Estimated by a model fitted to DFT

[ML-predicted r2SCAN+rVV10] hexagonal Re(0001)/monoclinic BiSe2(100) stack (remark: this method failed a lab check: work of separation): work per unit area to separate the interface into two free surfaces = 2.7 J m⁻²
[ML-predicted r2SCAN+rVV10] hexagonal Ta3AlC2(0001)/fcc Pd(111) stack: work per unit area to separate the interface into two free surfaces = 5.5 J m⁻²
[ML-predicted r2SCAN+rVV10] P4/nmm PaAs2(001) on Fd-3m LiZn(100): work per unit area to separate the interface into two free surfaces = 1.28 J m⁻²
[ML-predicted r2SCAN+rVV10] body-centered tetragonal In(110)/cubic K2O(110) stack (remark: this method failed a lab check: work of separation): work per unit area to separate the interface into two free surfaces = 0.93 J m⁻²
[ML-predicted r2SCAN+rVV10] I4/m Ti5Se4(100) on P6/mmm YCu5(11-21): work per unit area to separate the interface into two free surfaces = 1.27 J m⁻²
[ML-predicted r2SCAN+rVV10] 1T'-MoTe2(001)/tetragonal Nb4N5(100) stack: work per unit area to separate the interface into two free surfaces = 0.89 J m⁻²
[ML-predicted r2SCAN+rVV10] Im-3m Na(110) on Fm-3m TaN(100): work per unit area to separate the interface into two free surfaces = 0.67 J m⁻²
[ML-predicted r2SCAN+rVV10] cubic MgAu(100)/cubic AgSbF6(100) stack (remark: this method failed a lab check: work of separation): work per unit area to separate the interface into two free surfaces = 4.02 J m⁻²
[ML-predicted r2SCAN+rVV10] hexagonal CdS(0001)A/rhombohedral Ba2NF(01-12) stack: work per unit area to separate the interface into two free surfaces = 1.01 J m⁻²
[ML-predicted r2SCAN+rVV10] Al3Sc(111) on SrMoO4(001) (scheelite structure) (remark: this method failed a lab check: a work of adhesion's change between two substrates): reversible work per unit area to separate the interface into two free surfaces = 0.9 J m⁻²
[ML-predicted r2SCAN+rVV10] Cmcm CaTi2O4(001) on Fm-3m Ag(100): work per unit area to separate the interface into two free surfaces = 1.62 J m⁻²
[ML-predicted r2SCAN+rVV10] Pm-3m NbO(100) on Fm-3m CoO(100) (remark: this method failed a lab check: work of separation): work per unit area to separate the interface into two free surfaces = 3.14 J m⁻²